Rough figures, taken from calculations and perturbed at random.

As for the Ge/Si(111) heterojunction with N on an interfacial Ge or Si site (1.95 × 10¹⁴ atoms per square centimeter) (remark: another sort of site lies lower), the energy change on moving from the main interface site to an interstitial site in the interface with approximate r2SCAN meta-GGA comes out at -0.26 eV.
The approximate r2SCAN meta-GGA data give the pair binding energy for Cu_Ga¹⁻ + Se_As¹⁺ → (Cu_Ga–Se_As)⁰ (> 0 is attractive) for Cu on Ga's site next to Se on As's site in zinc-blende GaAs (F-43m) as 0.3 eV.
We report the approximate r2SCAN meta-GGA pair binding energy for Bi_Si¹⁺ + Siᵢ⁰ → (Bi_Si–Siᵢ)¹⁺ (> 0 is attractive) for a native Si interstitial neighboring substitutional Bi (Siᵢ–Bi_Si) in Si-I as about 0.02 eV.
The predicted n-SBH change for P for Si in plane 2 (site 2, with 1 Ti and 4 Si as neighbours) at a contact of amorphous Ti0.50Si0.50 on Si, sample 26, using approximate HSE06 (VASP, unrelaxed), is about -0.31 eV.
At the approximate r2SCAN+rVV10 with HSE06 band edges level, the VBM of the bottom layer relative to the top layer for SnSe2 on Mo0.25W0.75Te2 (remark: unreliable, as it has next to no gap; this method failed a lab check: barrier for holes) is about 1.03 eV.
Our approximate HSE06 hybrid DFT estimate of the migration energy for two-dimensional diffusion in the (0 0 1) plane for Ar diffusing interstitially in aluminum oxide Al₂O₃ (#167, corundum, net charge 0) (remark: The lowest form's or the saddle's largest moves, in the smaller cell and then in HSE06, add up to over 0.8 Å, so HSE06's value is less sure) is about 1.3 eV.
The approximate r2SCAN with HSE06 band edges electron injection barrier for Nb₂Se₃ on a GaN(10-10) substrate (remark: this method failed its lab check) is about 1.33 eV.
Evaluating the E_CBM - E(0/2+) for Zr substituting for La neighboring Ge substituting for La (ZrLa–GeLa) in hexagonal La₂O₃ (#164) (remark: Ge_La–Zr_La(0) has rearranged away from the named sites; the host may rearrange around Ge_La–Zr_La(0)) with approximate HSE06 hybrid DFT gives 2.45 eV.
What does approximate r2SCAN meta-GGA give for the E_seg at the most stable site of a solid solution of antimony in titanium at a temperature of 450 K? -0.55 eV.
In this work, the pair binding energy for B_Al⁰ + B_Al¹⁺ → (B_Al–B_Al)¹⁺ (> 0 is attractive) for B on Al's site next to B on Al's site in wurtzite AlN (P63mc) at the approximate PBE0 level is 0.60 eV.
With exchange and correlation described by approximate PBE0, the pair binding energy for Al_Zr¹⁺ + Ge_Zr¹⁺ → (Al_Zr–Ge_Zr)²⁺ (> 0 is attractive) for Ge substituting for Zr neighboring Al substituting for Zr (GeZr–AlZr) in monoclinic ZrO₂ (#14) (remark: the host may rearrange around Al_Zr–Ge_Zr(+2); the host may rearrange around Al_Zr(+1)) is 0.33 eV.
The value we adopt for the approximate r2SCAN+rVV10 with HSE06 band edges electron injection barrier of a monoclinic HfTe₃(001) contact to cubic CaTe(100) (remark: this method failed a lab check: a barrier's change between two metals on one substrate) is 2.27 eV.
The entry for a WSeTe/CdPSe₃ van der Waals heterostructure records the approximate r2SCAN+rVV10 with HSE06 band edges CBM of the top layer relative to the bottom layer as about 0.97 eV.
Checked the approximate r2SCAN (VASP, relaxed, k points: 4) n-SBH change for sample 26 of the contact of amorphous Ti₀.₅₀Si₀.₅₀ on silicon with Si replaced by B at plane 4, site 1 (4 Si neighbours) and got about 0.44 eV.
Checked the approximate r2SCAN+rVV10 with HSE06 band edges VBM of the film relative to the substrate for an orthorhombic GeS(100)/cubic LaN(100) stack and got 0.41 eV.
With approximate r2SCAN with HSE06 band edges, the hole injection barrier for Mo on an AlGaN₂(10-10) substrate (remark: this method failed its lab check) is about 2.56 eV.
The approximate HSE06 hybrid DFT pair binding energy for Fermi level at the conduction band minimum (> 0 is attractive) for Ge substituting for Ga neighboring Ge substituting for Ga (GeGa–GeGa) in wurtzite GaN (#186) is about -1.01 eV.
Using approximate HSE06 hybrid DFT, we find that the energy barrier for three-dimensional migration for Zr diffusing interstitially in gallium arsenide GaAs (#216, zinc-blende, doubly positive, unpaired electrons: 2) (remark: The search reached its limit of time before it had tried every likely hop, so a lower path is likelier than usual; If the spin changes on the way, to 0 unpaired electrons, the barrier in r2SCAN could be as low as 1.20 eV; If the spin changes on the way, to 0 unpaired electrons, the barrier in HSE06 could be as low as 1.32 eV) is about 1.85 eV.
